Learned estimates of DFT results

Calculations on SnAs8Se9S6 (Cm, #8) with ML-r2SCAN+rVV10 yield a valence-band hole effective mass of 0.84 m0.

With ML-r2SCAN meta-GGA, we obtain for K2Sr2Ca3C2O10 (R-3m, #166) a valence-band hole effective mass of 2.99 m0.

With ML-r2SCAN meta-GGA, we obtain for K3TaNb2W3O18 (P-1, #2) a valence-band hole effective mass of 8.0 m0.

Calculations on Na3CuTa4O12 (P42/nmc, #137) with ML-r2SCAN meta-GGA yield a valence-band hole effective mass of 3.8 m0.

With ML-r2SCAN+rVV10, we obtain for Ba2SnTe3 (C2/m, #12) a valence-band hole effective mass of 2.04 m0.

With ML-r2SCAN+rVV10, we obtain for SrAcAlS4 (P21/m) a valence-band hole effective mass of 0.73 m0.

With ML-r2SCAN+U, we obtain for GeScF5 (Immm, #71) a valence-band hole effective mass of 1.66 m0.

With ML-r2SCAN meta-GGA, we obtain for Be2AlCu7O7 (P-3m1, #164) a valence-band hole effective mass of 2.51 m0.